Estimated by a model fitted to DFT

Substitutional Si on the Al sublattice next to Si on the Al site in corundum (Al2O3) was studied in ML-estimated HSE06, where its energy lowering upon pairing, Si_Al(-1) + Si_Al(-1) → Si_Al–Si_Al(-2) equals 1.38 eV. Within estimated HSE06, P substituting for Hf as a nearest neighbour of a vacancy left by a missing Hf atom in polar orthorhombic HfO2 is found to have a binding energy (positive if they attract) (P_Hf(-1) + v_Hf(-4) → P_Hf–v_Hf(-5)) of 0.22 eV. C on Zr's site next to interstitial Cu in monoclinic ZrO2 was studied in ML-HSE06, where its binding energy of the pair in charge state -1 equals 2.37 eV.